Sr₂YPt₂ [P4/mbm, No. 127] was studied in ML-DFT-r2SCAN, where its plasma frequency equals 2.59 eV.
Within ML-DFT-r2SCAN, Cu₁₂Al₃Sn [P3₂21, No. 154] is found to have a plasma frequency of 6.68 eV.
Within ML-r²SCAN, from the Fermi surface, CaZn₁₀In₃Ag₁₂Sb₃ [P-3, No. 147] is found to have an average Drude plasma frequency of 4.34 eV.
PaCo₃ [Pm-3m, No. 221] was studied in ML-r²SCAN, from the Fermi surface, where its average Drude plasma frequency equals 4.32 eV.
Within ML-DFT-r2SCAN, Ni₁₃Pt₁₇ [R3, No. 146] is found to have a plasma frequency of 3.69 eV.
Within ML-r²SCAN+rVV10, Si₄C₁₅ [P-62c, No. 190] is found to have a plasma frequency of 3.19 eV.
Within ML-DFT-r2SCAN, Lu₃Zn₇Pd₂Pt₂Rh₆ [P3m1, No. 156] is found to have a plasma frequency of 3.86 eV.
Within ML-DFT-r2SCAN, Y₅Rh₂Ba₄ [Pbam, No. 55] is found to have a plasma frequency of 1.53 eV.
NiSb₂TeS₃ [R-3m, No. 166] was studied in ML-r²SCAN+rVV10, where its plasma frequency equals 1.27 eV.
Within ML-DFT-r2SCAN, La₉Al₃₆Ga₂Pd₂₁Se₄ [C2/m, No. 12] is found to have a plasma frequency of 3.12 eV.
Li6Au5As [P2/m] was studied in ML-DFT-r2SCAN, where its r2SCAN plasma frequency equals 4.74 eV.
Within ML-DFT-r2SCAN, Ag₂FeRuGe₂ [Ibam, No. 72] is found to have a plasma frequency of 2.15 eV.
Within ML-DFT-r2SCAN, Cr₈Mn [I4/mmm, No. 139] is found to have a plasma frequency of 2.21 eV.
Within ML-DFT-r2SCAN, IrAgSb [P4/nmm, No. 129] is found to have a plasma frequency of 4.81 eV.
Within ML-DFT-r2SCAN, ZrWB3 [Cmcm] is found to have a plasma frequency of 4.60 eV.
Within ML-DFT-r2SCAN, TeCo₂Zn [Fm-3m, No. 225] is found to have a plasma frequency of 4.01 eV.